Estimated by a model fitted to DFT

formula, method, remark, work per unit area to separate the interface into two free surfaces [J/m^2]
R-3m BaGeF6(01-12) on Pnma Sr3SiO(100), ML-estimated r²SCAN+rVV10, -, 1.18
HfO2(110) [Fm-3m]/BaCl2(001) [Pnma] interface, ML-estimated r²SCAN+rVV10, -, 0.91
In(110) [I4/mmm]/BaTiO3(010) [Amm2] interface, ML-estimated r²SCAN+rVV10, this method failed a lab check: work of separation, 0.64
LaZn(110) [Pm-3m]/K2PtS2(001) [Immm] interface, ML-estimated r²SCAN+rVV10, this method failed a lab check: work of separation, 0.62
P63/mmc Ti3AlC2(0001) on P63/mcm Zr5Ge3(0001), ML-estimated r²SCAN+rVV10, -, 3.69
Im-3m W(100) on R-3m KPrTe2(0001), ML-estimated r²SCAN+rVV10, this method failed a lab check: work of separation, 0.48
Ho(0001) [P6_3/mmc]/Sc2Si2O7(110) [C2/m] interface, ML-estimated r²SCAN+rVV10, this method failed a lab check: work of separation, 1.51
Fm-3m Co(111) on Fm-3m TbTe(100), ML-estimated r²SCAN+rVV10, -, 2.19
YB4(001) [P4/mbm]/NbC(100) [Fm-3m] interface, ML-estimated r²SCAN+rVV10, -, 2.34
Pm-3m NbIr3(110) on P-421c Pd4Se(110), ML-estimated r²SCAN+rVV10, -, 5.28
P6/mmm ThNi2(10-11) on P63/mcm Sc5Ge3(0001), ML-estimated r²SCAN+rVV10, -, 2.37
TiAl(110) [P4/mmm]/NdPt2(111) [Fd-3m] interface, ML-estimated r²SCAN+rVV10, -, 3.18